GeZr7O16 [P1] / ML-r2SCAN meta-GGA / heat of formation -3.46 eV atom⁻¹
CuGaTeO<sub>6</sub> [P4<sub>2</sub>nm, tetragonal] / ML-r2SCAN+U / heat of formation -1.25 eV atom⁻¹
SrBi<sub>3</sub>CuS<sub>6</sub> [P-3, trigonal] / ML-r2SCAN meta-GGA / heat of formation -0.73 eV atom⁻¹
Ge15H15BrN4O4 [P-1] / ML-r2SCAN+rVV10 / heat of formation -0.35 eV atom⁻¹
Er<sub>3</sub>Ag<sub>3</sub>Mo<sub>2</sub>W<sub>2</sub>S<sub>22</sub> [P3, trigonal] / ML-r2SCAN meta-GGA / heat of formation -0.88 eV atom⁻¹
Zr<sub>2</sub>OsAl<sub>3</sub> [P6<sub>3</sub>/mmc, hexagonal] / ML-r2SCAN meta-GGA / heat of formation -0.67 eV atom⁻¹
Cu<sub>4</sub>SiPS<sub>4</sub> [P2<sub>1</sub>/m, monoclinic] / ML-r2SCAN meta-GGA / heat of formation -0.37 eV atom⁻¹
Bi<sub>2</sub>MnF<sub>12</sub> [P1, triclinic] / ML-r2SCAN+U+rVV10 / heat of formation -2.26 eV atom⁻¹
LaAgTe<sub>2</sub> [P2<sub>1</sub>/c, monoclinic] / ML-r2SCANh / heat of formation -1.28 eV atom⁻¹
V<sub>2</sub>CrFe<sub>2</sub>Ir<sub>3</sub> [P-6m2, hexagonal] / ML-r2SCAN meta-GGA / heat of formation -0.30 eV atom⁻¹
FeCo<sub>3</sub>Ge<sub>4</sub> [R3, rhombohedral] / ML-r2SCAN meta-GGA / heat of formation 0.01 eV atom⁻¹
K<sub>3</sub>Na<sub>2</sub>LaO<sub>5</sub> [P4/mnc, tetragonal] / ML-HSE06 hybrid DFT / heat of formation -1.59 eV atom⁻¹